Note: every value here is a machine-learned estimate of the named method's result; none was calculated or measured. Some random noise has been added.

Based on ML-predicted r²SCAN, the interfacial dopant segregation energy for carbon on a host lattice site at the interface between PdGe (MnP type) and Ge(111) (remark: an idealized interface) is estimated at -0.4 eV.
When the F_i defect at the interface of LaGe (relaxed from COD 7222537) on Si(110) (remark: an idealized interface) is treated with ML-predicted r²SCAN, the dopant segregation energy (positive if the dopant prefers the semiconductor interior to every interface site) is -3.07 eV.
Within ML-predicted HSE, the binding energy Eb for neutral defects (positive if bound) for Co on Ge's site next to interstitial Au in diamond-cubic Ge (Fd-3m) comes to 0.93 eV.
If ML-predicted HSE is used for a defect pair of As on a lattice site and vanadium on a lattice site in α-germanium, the resulting E_bind (neutral defects, energy released on pairing) is about 0.72 eV.
Evaluating the relaxed work of separation (cost per unit area of detaching the film, with the impurity on the more favourable face) for a layer of Ta(110) on a substrate of Al-terminated Ti₂AlN(0001) (211 MAX structure) with an amount of oxygen equivalent to 0.40 ML sandwiched between them (remark: not checked against measurements) with ML-predicted r²SCAN gives about 2.00 J m-2.
The energy of segregation (dopant at the optimal interface site minus dopant in the semiconductor) that ML-predicted r²SCAN assigns to an interface between Ca and Si(111) containing the nickel interstitial (remark: an idealized interface) is -0.40 eV.
The ML-predicted HSE data give the binding energy (positive if they attract) (between neutral defects) for a nearest-neighbor Al$_{\mathrm{i}}$–Pd$_{\mathrm{i}}$ pair in zinc-blende gallium monoarsenide as about 1.2 eV.
ML-predicted r²SCAN predicts the energy of segregation (dopant at the optimal interface site minus dopant in the semiconductor) for the oxygen interstitial at the buried interface of Y₅Ge₃-covered Si(001) (remark: an idealized interface) to be -3.3 eV.
Question: For a complex of vanadium at the lanthanum position and interstitial platinum in rhombohedral perovskite LaAlO3, what is the E_bind (positive if bound) for neutral pair from neutral constituents in ML-predicted HSE? Answer: 4.2 eV.
In this work, the relaxed separation energy per unit area for an overlayer of TiN(001) on TiO₂(100) (rutile structure) with manganese at an areal density of 7.4 nm^-2 at the buried interface (remark: not checked against measurements) at the ML-predicted r²SCAN level is 1.3 J m-2.
ML-predicted r2SCAN+rVV10 predicts the relaxed work of adhesion for Pb(111) in contact with Ta-terminated Ta₂AlC(0001) (211 MAX structure) across an interface containing hydrogen at an areal density of 6.8 nm^-2 (remark: this method has passed no lab check, and failed one on pairs that react) to be 1.6 J m-2.
For a Li interstitial next to Ga-site Pd in 3C-gallium(III) phosphide, the binding energy (positive if they attract) (between neutral defects) expected from ML-predicted HSE is 1.2 eV.
Entry for one zirconium atom adsorbed on the sheet and the boron adatom side by side in ML WS₂: ML-predicted HSE pair binding energy (neutral charge states, negative if unbound) = about 4.43 eV.
Going by ML-predicted r²SCAN, the bulk-to-interface transfer energy (dopant energy at the best interface site minus that in the semiconductor) for the RhSi/Si(001) interface with vanadium at an interstitial site (remark: an idealized interface) should be -2.1 eV.
For interstitial palladium at an interface site in the LaNi₃/Si(111) stack (remark: an idealized interface), the ML-predicted r²SCAN bulk-to-interface transfer energy (dopant energy at the best interface site minus that in the semiconductor) is about -1.6 eV.
For the (Mo_{Zn}–Pd_{i}) defect complex in wurtzite ZnO (P63mc), the E_bind for neutral pair from neutral constituents (isolated defects minus complex) expected from ML-predicted HSE is about 1.62 eV.
[ML-predicted HSE] The association energy for neutral pair from neutral constituents (> 0 is attractive) for the gold–lithium complex (Au_Ge–Li_Ge) in zincblende Si0.5Ge0.5 (ordered mixed crystal) is 0.7 eV.
